β-K2Hg3Ge2S8 / ML-r2SCAN and r2SCAN+rVV10 / electronic permittivity: 5.21
a-SiO2–P2O5–Al2O3 (62.1 mol% SiO2, 29 mol% P2O5, 9 mol% Al2O3) / ML-r2SCAN (remark: a learned potential made the glass) / static dielectric constant: 4.24
amorphous Al55Si41Y4 oxide / ML-r2SCAN+rVV10 (remark: a learned potential made the glass) / density: 2.82 g/cm³
RbTaO3 (space group Pm-3m) / ML-HSEsol / electronic permittivity: 4.77
interface between Pb(001) and cubic perovskite-type KTaO3(110) / ML-r2SCAN+rVV10 (remark: this method failed a lab check) / work of separation: 0.37 J/m²
Re in Mo at 900 K / ML-r2SCAN / free energy of segregation to grain boundaries: -0.27 eV
Cs2GeTe3 (space group Cmc21) / ML-r2SCAN+rVV10 / mean electron mass: 0.78 electron masses
a-Ta17Si69B14 (at.%, ρ = 2.381 g/cm³) / ML-r2SCAN (remark: a learned potential made the glass) / static dielectric constant: 19.9
LiBe2BiTe4 (space group Pmn21) / ML-HSE06 / energy of formation: -0.47 eV per atom
Ga2O2(SeO3) (space group P1), Se on Ga's site, in the growth that favours it most / ML-r2SCAN with HSE06 band edges (remark: further charges may be stable) / formation energy with Fermi level in mid gap: 1.24 eV
Ba3SnO (space group Pm-3m) / ML-r2SCAN+rVV10 / mean linear thermal expansion at 300 K: 15.0 ppm/K
TiVSb (space group I4/mmm), (0 0 1)-oriented surface / ML-RPBE / adsorption energy of OH by RPBE: -0.63 eV
Au7InAg2 (space group I4/mmm), (1 1 2)-oriented surface / ML-r2SCAN / work function: 4.74 eV
RuSi64 (space group P3221), (10-11)-oriented surface, from the bulk band edges / ML-HSE06 / ionization potential: 5.10 eV
BiScO3/CaHfO3 interface, coherently strained to (001)-oriented LSAT / an ML model of a dielectric-dependent hybrid + SOC (remark: this method failed a lab check) / hole barrier from the first layer into the second: 1.33 eV
ZnS0.5Te0.5/In0.125Al0.875As interface, coherently strained to (001)-oriented Zn0.575Cd0.425Se / ML-HSE06 + SOC (remark: this method failed a lab check) / hole barrier from the first layer into the second: -0.10 eV